Estimated by a model fitted to DFT

α-quartz SiO2, fluorine atom occupying an oxygen lattice site neighboring copper in an interstitial position by ML-predicted HSE06 => binding energy of the complex for EF = Ev + Eg/2 (energy cost of separating the pair) 0.01 eV
α-SnO (space group #129), nitrogen atom occupying an oxygen lattice site neighboring a nitrogen atom occupying an oxygen lattice site by ML-predicted HSE06 (remark: shallow levels aren't counted) => (0/−) charge transition level above the VBM 0.35 eV
A-La2O3, tin atom occupying a lanthanum lattice site neighboring a zirconium atom occupying a lanthanum lattice site by ML-HSE06 => binding energy of the complex for (Sn_La-Zr_La)⁴⁻ from Sn_La³⁻ + Zr_La⁻ (energy cost of separating the pair) 0.34 eV
zincblende ZnS, scandium atom occupying a zinc lattice site neighboring carbon in an interstitial position by ML-HSE06 (remark: shallow levels aren't counted) => (0/−) charge transition level above the VBM 2.1 eV
beta-Si3N4 (space group P63/m), P on Si's site next to interstitial N by ML-HSE06 (remark: shallow levels aren't counted) => (0/2−) charge transition level above the VBM 3.49 eV
bixbyite In2O3 (space group Ia-3), Re on In's site next to interstitial Mn by ML-estimated HSE06 => binding energy of the complex for (Re_In-Mn_i)²⁺ from Re_In⁺ + Mn_i⁺ (energy cost of separating the pair) 0.42 eV
monoclinic HfZrO4 (hafnium zirconium oxide) (space group #7), strontium atom occupying a zirconium lattice site neighboring a zirconium-on-hafnium antisite, ordered alloy by ML-predicted HSE06 (remark: shallow levels aren't counted) => (2−/3−) charge transition level above the VBM 5.5 eV
hexagonal GaN, nitrogen monovacancy neighboring lithium in an interstitial position by ML-estimated HSE06 => binding energy of the complex for (V_N-Li_i)⁺ from V_N⁰ + Li_i⁺ (energy cost of separating the pair) 0.51 eV
monoclinic ZrO2 (space group #14), beryllium atom occupying a zirconium lattice site neighboring a calcium atom occupying a zirconium lattice site by ML-estimated HSE06 => binding energy of the complex for n-type limit, EF = Ec (energy cost of separating the pair) -0.33 eV
tetragonal HfSiO4 (space group #141), niobium atom occupying a silicon lattice site neighboring an antimony atom occupying a silicon lattice site by estimated HSE06 (remark: shallow levels aren't counted) => (−/2−) charge transition level above the VBM 5.8 eV
wurtzite BeO (space group #186), scandium diffusing interstitially, triply positive by ML-estimated r²SCAN => migration barrier 2.08 eV
4H-SiC, germanium atom occupying a carbon lattice site neighboring a titanium atom occupying a silicon lattice site by ML-HSE06 (remark: shallow levels aren't counted) => (+/0) charge transition level above the VBM 0.56 eV